# Surrogate-model predictions for materials that may not exist

compound & method & remark & avg. bond length [Å] \\
\hline
a-Si₃₃.₅Hf₃.₃O₄₂.₃N₂₀.₉ & ML-r²SCAN+rVV10 & a learned potential made the glass & 1.721 \\
a-Zn-Ge-W-Ga-O (cation ratio Zn:Ge:W:Ga = 64:22:12:2) & ML-r²SCAN+rVV10 & a learned potential made the glass & 1.922 \\
a-Zr-Si-B-Al-O (cation ratio Zr:Si:B:Al = 38:36:19:7) & ML-r²SCAN+rVV10 & a learned potential made the glass & 1.843 \\
amorphous gallium-silicon-arsenic-tellurium (17 at.% Ga, 27 at.% Si, 24 at.% As and 32 at.% Te) & ML-r²SCAN+rVV10 & a learned potential made the glass & 2.507 \\